formula	space group	case	theory	remark	result
non-crystalline SiYScON (22.3 at.% Si, 11.7 at.% Y, 5.1 at.% Sc, 43.3 at.% O and 17.7 at.% N)	-	-	ML-hybrid DFT (HSE06)	a learned potential made the glass	estimated gap with tail states 4.46 eV
Al<sub>7</sub>YN<sub>8</sub>	Cm, #8	Ga-for-Al substitution (Ga<sub>Al</sub>), at the allowed chemical potentials that minimize its formation energy	ML-r2SCAN with HSE06 band edges	further charges may be stable	formation energy with Fermi level in mid gap -0.03 eV
non-crystalline S-Ge-Te (37 at.% Ge and 9 at.% Te, balance S)	-	-	ML-r2SCAN+D3	a learned potential made the glass	formation energy -0.21 eV/atom
AgZn3GaS5	P1	Al on Ga's site	an ML model of the study of a defect (r2SCAN, against HSE06's band edges)	further charges may be stable	defect's formation energy in mid-gap, under the growth that favours it -0.02 eV